Formula; Method; Remark; Density [g/cc]
amorphous Si62P24Mg14 oxide; ML-r2SCAN+rVV10; a learned potential made the glass; 2.4
amorphous Mg-Si-O-N (cation ratio Mg:Si = 95:5, N/(N+O) = 0.23); ML-r2SCAN+rVV10; a learned potential made the glass; 2.8
amorphous Ni–Ta–Co (57 at.% Ni, 25 at.% Ta and 18 at.% Co); ML-r2SCAN; a learned potential made the glass; 12.0
amorphous SiLaOx (Si:La = 55:45); ML-r2SCAN+rVV10; a learned potential made the glass; 4.4
amorphous Zn61Al33Si6 oxide; ML-r2SCAN+rVV10; a learned potential made the glass; 4.4
amorphous NbGeLaOx (Nb:Ge:La = 46:28:26); ML-r2SCAN+rVV10; a learned potential made the glass; 5.0
amorphous Ta66Zr22Ti12 oxide; ML-r2SCAN+rVV10; a learned potential made the glass; 6.9
amorphous Zn51In29Sn20 oxide; ML-r2SCAN+rVV10; a learned potential made the glass; 6.3